Estimated by a model fitted to DFT

{"compound": "hexagonal PdTe(10-10) on rhombohedral RbNdO2(0001)", "method": "ML-predicted r2SCAN+rVV10", "remark": "this method failed a lab check: work of separation", "work of separation [J/m²]": 0.45}
{"compound": "R-3c LaCuO3(10-14) on R-3m Bi(01-12)", "method": "ML-predicted r2SCAN+rVV10", "work of separation [J/m²]": 1.17}
{"compound": "Im-3m V(110) on Fm-3m ZrB12(110)", "method": "ML-predicted r2SCAN+rVV10", "work of separation [J/m²]": 5.93}
{"compound": "orthorhombic FeSi2(201) on tetragonal ScVO4(110)", "method": "ML-predicted r2SCAN+rVV10", "work of separation [J/m²]": 1.14}
{"compound": "I4/mcm Fe2B(211) on Pm-3m ErMg(100)", "method": "ML-predicted r2SCAN+rVV10", "work of separation [J/m²]": 3.29}
{"compound": "I41md NbP(101) on Pnma SrCaSn(001)", "method": "ML-predicted r2SCAN+rVV10", "remark": "this method failed a lab check: work of separation", "work of separation [J/m²]": 1.85}
{"compound": "orthorhombic SnS(100) on cubic GaN(110)", "method": "ML-predicted r2SCAN+rVV10", "work of separation [J/m²]": 0.95}
{"compound": "hexagonal Ta2AlC(0001) on rhombohedral AgInO2(01-12)", "method": "ML-predicted r2SCAN+rVV10", "remark": "this method failed a lab check: work of separation", "work of separation [J/m²]": 3.19}
{"compound": "Pmmm KAuO2(011) on R-3m Sr2NBr(0001)", "method": "ML-predicted r2SCAN+rVV10", "work of separation [J/m²]": 0.48}
{"compound": "tetragonal Pd4Se(001) on hexagonal Ti2AlN(0001)", "method": "ML-predicted r2SCAN+rVV10", "work of separation [J/m²]": 5.21}
{"compound": "cubic TiRe(100) on hexagonal Ti(10-11)", "method": "ML-predicted r2SCAN+rVV10", "work of separation [J/m²]": 6.37}
{"compound": "P63/mcm Hf5Ge3(10-10) on Fm-3m Rb2S(110)", "method": "ML-predicted r2SCAN+rVV10", "remark": "this method failed a lab check: work of separation", "work of separation [J/m²]": 1.04}
{"compound": "P4/mmm MnGa(001) on Fd-3m MgCu2(111)", "method": "ML-predicted r2SCAN+rVV10", "work of separation [J/m²]": 3.04}
{"compound": "hexagonal Y5Ge3(0001) on cubic CuI(111)A", "method": "ML-predicted r2SCAN+rVV10", "remark": "this method failed a lab check: work of separation", "work of separation [J/m²]": 1.83}
{"compound": "hexagonal Tm(10-10) on orthorhombic Rh2O3(010)", "method": "ML-predicted r2SCAN+rVV10", "remark": "this method failed a lab check: work of separation", "work of separation [J/m²]": 5.66}
{"compound": "RuAl(110) in contact with Ta-terminated TaN(10−11) (tungsten carbide type)", "method": "ML-predicted r2SCAN+rVV10", "remark": "this method has passed no lab check, and failed one on pairs that react", "work of separation [J/m²]": 4.5}